Surrogate-model predictions for known or invented materials (not calculations)

amorphous Zn68Ga32 oxide was studied in ML-r2SCAN+rVV10 (remark: a learned potential made the glass), where its Young's modulus equals 92 GPa. Within ML-DFT (r2SCAN), amorphous Mg75Si25 (remark: a learned potential made the glass; the modulus is about 15% above a fully relaxed glass's) is found to have a Young's modulus of 53 GPa. non-crystalline (SiO2)0.559(Al2O3)0.124(La2O3)0.118(ZrO2)0.199 was studied in ML-r2SCAN+rVV10 (remark: a learned potential made the glass), where its Young's modulus equals 85 GPa. Within ML-r2SCAN+rVV10, non-crystalline Sc13Bi12Se75 (remark: a learned potential made the glass) is found to have a Young's modulus of 21.8 GPa. a-Mo83Zr17 was studied in ML-DFT (r2SCAN) (remark: a learned potential made the glass; the modulus is about 15% above a fully relaxed glass's), where its Young's modulus equals 134 GPa. non-crystalline Ti0.69Si0.31O0.959N0.694 was studied in ML-r2SCAN+rVV10 (remark: a learned potential made the glass), where its Young's modulus equals 147 GPa. Within ML-DFT (r2SCAN), a-La39Ti38Nb23 (remark: a learned potential made the glass; the modulus is about 15% above a fully relaxed glass's) is found to have a Young's modulus of 40.6 GPa. non-crystalline Si80N20 (2.397 g/cc) was studied in ML-r2SCAN+rVV10 (remark: a learned potential made the glass), where its Young's modulus equals 131 GPa. amorphous P43Ni42Si15 oxide was studied in ML-r2SCAN+rVV10 (remark: a learned potential made the glass), where its Young's modulus equals 65 GPa. non-crystalline Ge48B7C37N8 (2.914 g/cc) was studied in ML-r2SCAN+rVV10 (remark: a learned potential made the glass), where its Young's modulus equals 235 GPa. Within ML-r2SCAN+rVV10, amorphous Si51B39Ni10 oxide (remark: a learned potential made the glass) is found to have a Young's modulus of 45.7 GPa. amorphous H62N38 at 2.188 g/cm³ was studied in ML-r2SCAN+rVV10 (remark: a learned potential made the glass), where its Young's modulus equals 141 GPa.